Q: What does ML-r2SCAN+rVV10 give for rhombohedral Na2Ga2Te4MoSe (space group R3, no. 146)?
A: The average electron effective mass is 0.85 m₀.

Q: What does an ML model of a learned potential give for glassy Si0.58Mg0.22Ta0.2ON0.59?
A: The ρ is 4.08 g cm⁻³.

Q: What does ML-r2SCAN with HSE06 band edges give for O vacancy in RbHf2Sb3O12 (space group R-3c) (in the growth that favours it most) (remark: further charges may be stable)?
A: The defect formation energy at mid-gap is 1.29 eV.

Q: What does ML-r2SCAN+rVV10 give for RuAlGa2 (space group P-421m)?
A: The bulk elastic modulus is 136 GPa.

Task: estimate the ML-r2SCAN+rVV10 with HSE06 band edges result for Ir (111) in contact with SrO-terminated SrTiO3 (001).
Answer: n-type SBH 1.84 eV

Task: estimate the ML-HSE06, on the structure from r2SCAN+U result for orthorhombic W2Ru2Bi2O13 (space group Pnna, no. 52).
Answer: ε_inf 7.03

Task: estimate the ML-r2SCAN+rVV10 with HSE06 band edges result for F-43m GaP(110) on F-43m CdS(110).
Answer: VBO (GaP − CdS) 1.05 eV

Task: estimate the ML-HSE06 result for trigonal CuBiOSi (space group P-3, no. 147).
Answer: predicted band gap 0.00 eV

Q: What does an ML model of the study of adsorption in HSE06+D4 (starting from r2SCAN's structures) give for the (11-20) facet of trigonal HfTeSe (space group P3m1, no. 156)?
A: The H adsorption energy (HSE06+D4) is 0.46 eV.

Task: estimate the ML-r2SCAN+rVV10 result for Pm-3m YbHg(111) on Pnma LaYO3(001) (remark: this method failed a lab check).
Answer: work of separation 1.60 J m-2

Task: estimate the ML-r2SCAN+rVV10 result for amorphous La45Si31Al18Zr6 oxide (remark: a learned potential made the glass).
Answer: ρ 4.73 g cm⁻³

Q: What does ML-r2SCAN+rVV10 give for glassy Ge30As21Te18Se31 (at.%) (remark: a learned potential made the glass)?
A: The ρ is 4.81 g cm⁻³.

Task: estimate the ML-HSE06 result for glassy SiO2–Al2O3–La2O3 (88.3 mol% SiO2, 9.5 mol% Al2O3, 2.2 mol% La2O3) (remark: a learned potential made the glass).
Answer: predicted E_g including tail states 5.91 eV

Q: What does ML-r2SCAN+U give for a neutral Fe vacancy (V_Fe) in tetragonal WFe2O6 (space group P4_2/mnm, no. 136) (at the Fe-rich extreme)?
A: The defect formation enthalpy ΔH_f is 7.44 eV.

Task: estimate the ML model of a dielectric-dependent hybrid + spin-orbit coupling result for β-Al0.75In0.25GaO3/β-Al0.75Ga1.25O3 on β-Al0.25Ga1.75O3(010) (remark: this method failed a lab check).
Answer: VBO (β-Al0.75In0.25GaO3 − β-Al0.75Ga1.25O3) 0.00 eV

Task: estimate the ML-PBEsol + spin-orbit coupling result for tetragonal La4InSi12Sn3 (space group I4mm, no. 107).
Answer: room-temperature resistivity 31.1 uOhm cm

Q: What does ML-r2SCAN with hybrid band edges give for a-In0.6Ti0.4O1.7 on a SiGe substrate (remark: a learned potential made the glass; this method failed a lab check)?
A: The conduction band discontinuity (In0.6Ti0.4O1.7 relative to SiGe) is -0.07 eV.

Task: estimate the ML-r2SCAN and r2SCAN+rVV10 result for CsRhGeSeS3 (space group R-3).
Answer: static dielectric constant κ 8.6

Q: What does ML-HSE06 give for triclinic Zn3P4O6F6 (space group P-1, no. 2)?
A: The ε_inf is 2.49.

Task: estimate the ML-r2SCAN+rVV10 result for glassy (SiO2)0.622(WO3)0.267(Al2O3)0.111 (remark: a learned potential made the glass).
Answer: Young's modulus E 52.8 GPa

Task: estimate the ML-r2SCAN+rVV10 result for the (331) surface of In2IrPt (space group Fm-3m).
Answer: WF 4.62 eV

Task: estimate the ML-r2SCAN result for a single Ge ↔ Fe site swap in orthorhombic Sn2FeGe (space group Cmcm, no. 63) (charge: 0).
Answer: energy cost of swapping two nearby atoms 1.45 eV

Q: What does ML-r2SCAN+rVV10 give for CuAg3SnP10 (space group C2/m)?
A: The enthalpy of formation is -0.07 eV per atom.

Q: What does an ML model of the study of adsorption in HSE06 (starting from r2SCAN+rVV10's structures) give for the (21-31) facet of rhombohedral Mg7CaSrP4N2 (space group R3, no. 146)?
A: The CO adsorption energy (HSE06) is -0.95 eV.

Task: estimate the ML-HSE06 result for Rb2HfSi3O9 (space group P63/m).
Answer: predicted band gap 6.61 eV

Task: estimate the ML-HSE06 + spin-orbit coupling result for In0.5Ga0.5As/Al0.1875Ga0.8125As on GaAs(110) (remark: this method failed a lab check).
Answer: CBO (Al0.1875Ga0.8125As − In0.5Ga0.5As) 0.41 eV

Task: estimate the ML-r2SCAN result for the (0001) facet of rhombohedral MoIn6O12 (space group R-3, no. 148) (from the bulk band edges).
Answer: E_vac − E_VBM 7.22 eV

Task: estimate the ML-r2SCAN+rVV10 result for hexagonal Ru (0001) on top of cubic LaP (100) (remark: this method failed a lab check).
Answer: work of separation 2.69 J m-2

Task: estimate the ML-r2SCAN+rVV10 with HSE06 band edges result for Pt (111) in contact with rutile-structured TiO2 (110).
Answer: n-type SBH 0.74 eV

Task: estimate the ML-r2SCAN result for a single Ni ↔ Si site swap in tetragonal Ni2Si (space group I4/mmm, no. 139) (charge: 0).
Answer: energy cost of swapping two nearby atoms 2.26 eV

Q: What does ML-r2SCAN give for the dilute limit of Mn doping in α-Ta?
A: The solution enthalpy referenced to the pure solute element is 0.27 eV.

Q: What does ML-r2SCAN give for crystalline HfTl/a-Al2O3, with 4.5 O/nm² at the interface (remark: a learned potential made the glass)?
A: The unrelaxed work of separation is 2.92 J m-2.